Estimates, from a fitted model

Columns: ML-estimated bandgap [electronvolts]; ML-estimated high-frequency dielectric constant; ML-estimated nanoindentation hardness [GPa]; ML-estimated polycrystalline shear modulus [GPa]; ML-estimated ΔH_f [eV/atom]
InBr1.8Cl1.2: 3.98, 3.6, 0.58, 7.6, -1.21
Sn0.05Pb3.95SeBr6: 2.59, 6.5, 0.415, 10, -0.86
MnAsO: 1.44, 7.6, 4.60, 35, -1.18
InGdCa2S5: 2.66, 5.8, 2.94, 29, -1.92
Cu3NbS3.56Se0.44: 2.47, 5.8, 3.51, 26, -0.70
Mo2AgPO7: 1.93, 5.0, 7.7, 49, -1.93
GaAg0.9H0.1I4O12: 3.07, 4.2, 3.09, 19, -0.54
In0.8Ga1.2O3: 3.63, 3.8, 11.3, 79, -2.13